Task: estimate the ML-r²SCAN result for Y4Ga2Si5 (P2/m).
Answer: Drude plasma energy ħΩ_p 3.52 eV

Q: What does ML-r²SCAN+rVV10 with HSE06 band edges give for monolayer arsenene on NiAl(110) (remark: this method failed a lab check)?
A: The n-type barrier height is 0.66 eV.

Q: What does ML-r²SCAN give for amorphous SiO2/HfO2 with a mixed-oxide dipole layer (75% P, 25% B) (remark: a learned potential made the glass; this method failed a lab check; the HfO2 is largely crystalline)?
A: The Vth change is -0.428 V.

Task: estimate the ML-r²SCAN result for Sc2Nb3Bi2ClO13 (I4mm, no. 107).
Answer: high-frequency dielectric constant 5.21

Q: What does an ML model of the study of a defect (r²SCAN, against HSE06's band edges) give for O-site As in BaHf6O13 (P-1, no. 2) (remark: further charges may be stable)?
A: The defect formation energy E_f (EF at midgap, most favorable chemical potentials) is 3.14 eV.

Q: What does ML-r²SCAN give for a (101)-oriented ThRhAu surface (Imma, no. 74)?
A: The work function φ is 3.34 eV.

Task: estimate the ML-HSE06 + spin-orbit coupling result for In0.5625Al0.4375P/InAs on InAs(001) (remark: this method failed a lab check).
Answer: conduction-band edge of InAs above that of In0.5625Al0.4375P -0.82 eV

Q: What does ML-r²SCAN give for ZrMgRuZn (Pmmm, no. 47)?
A: The E_form is -0.30 eV atom⁻¹.

Q: What does ML-r²SCAN+rVV10 give for Na3TaSe4 (I-43m, no. 217) (remark: without LO-TO splitting)?
A: The top zone-centre optical mode is 275 cm-1.

Task: estimate the ML-r²SCAN on a learned potential's paths result for N migration by the vacancy mechanism in Sc3CuN (Cmcm) (path: the easiest).
Answer: activation energy for migration 2.55 eV

Q: What does ML-r²SCAN give for BaLaSbO5 (Pna21)?
A: The hole effective mass is 5.4 m₀.

Task: estimate the ML-r²SCAN result for glassy YO0.69N0.54 (remark: a learned potential made the glass).
Answer: static dielectric constant ε0 20.7

Q: What does ML-r²SCAN+U give for Mn21Si2GeO36 (P212121)?
A: The estimated E_gap is 0.61 eV.

Task: estimate the ML-r²SCAN+rVV10 result for glassy Ge7Sb30Se63 (at.%) (remark: a learned potential made the glass).
Answer: ΔE_form -0.18 eV atom⁻¹

Q: What does ML-r²SCAN+rVV10 give for glassy Si0.94K0.06O1.39N0.35 (remark: a learned potential made the glass)?
A: The mass density is 2.41 g cm⁻³.

Q: What does ML-r²SCAN+rVV10 give for LaAlO3(10−10) with a Sb(0001) overlayer (remark: this method failed a lab check)?
A: The interfacial work of separation is 0.34 J m⁻².

Q: What does ML-r²SCAN give for TlSi on amorphous ZrO2 (remark: a learned potential made the glass)?
A: The unrelaxed work of separation is 0.68 J m⁻².

Q: What does an ML model of the study of a defect (r²SCAN, against HSE06's band edges) give for interstitial Ga in SrTiO3 (Pm-3m) (remark: further charges may be stable)?
A: The defect formation energy E_f (EF at midgap, most favorable chemical potentials) is 1.34 eV.

Task: estimate the ML-r²SCAN+rVV10 result for monolayer SnO on Rh(100).
Answer: unrelaxed work of separation W_sep 2.68 J m⁻²

Q: What does ML-r²SCAN give for the (10-12) surface of Ba7BeZn16Sb16 (P3m1)?
A: The γ_surf is 0.46 J m⁻².

Task: estimate the ML model of the study of adsorption in HSE06 (starting from r²SCAN's structures) result for a (104)-oriented La2CoGaSb surface (P4/mmm, no. 123).
Answer: E_ads of OH (HSE06) -1.69 eV

Q: What does ML-r²SCAN give for NaSbO3 (R-3)?
A: The hole effective mass is 9.7 m₀.

Task: estimate the ML-r²SCAN+U+rVV10 result for KNiBr3 (P63/mmc, no. 194).
Answer: E_form -1.18 eV atom⁻¹

Task: estimate the ML-r²SCAN result for a (110)-oriented Au2Sb3Ge2 surface (Ibam, no. 72).
Answer: work function φ 4.57 eV